1. Te (tellurium) (R3̄, rhombohedral), Liᵢ defect: ML-HSE06 (remark: further charges may be stable) trap level Et − Ev (1+/0) 0.87 eV
2. amorphous Zr44B36Si20 oxynitride with 17% N: ML-r2SCAN+rVV10 (remark: a learned potential made the glass) elastic modulus (E) 100 GPa